Note: every value here is a machine-learned estimate of the named method's result; none was calculated or measured. Some random noise has been added.

The surrogate HSE06 value of the interstitial detachment energy (cost of moving the added interstitial far from the cluster, all species neutral) for Si (Fd-3m) containing the Au_i defect attached to a vacancy with one Sb on neighbouring lattice sites is about 5.1 eV.
System: the Mo_i defect bound to the BeV cluster in silicon; functional: surrogate HSE06; incremental binding energy (separate cluster and interstitial minus the combined complex, all neutral): about 2.9 eV.
Method: surrogate r2SCAN+rVV10; property: work of separation after relaxation; structure: TiAl(101) on IrO2(100) (rutile structure) with 2.8e14 atoms/cm² of F trapped beneath the film (remark: this method has passed no lab check, and failed one on pairs that react); value: 4.64 J/m².
In this work, the neutral-state binding energy for a pair of adjacent defects in zinc-blende ZnTe comprising interstitial B and the Mn_Zn substitutional defect at the surrogate HSE06 level is 2.9 eV.
The surrogate r2SCAN result for the best-site segregation energy of substitutional Ga on the Ge site at the interface of Pd5B2 (relaxed from COD 1525620) on Ge(001) (remark: an idealized interface) is -0.5 eV.
Based on surrogate HSE06, the pairing energy (isolated neutral defects minus neutral pair, positive if bound) for a pair of adjacent defects in monolayer WS2 comprising the W monovacancy and the Fe-on-W substitution is estimated at 0.80 eV.
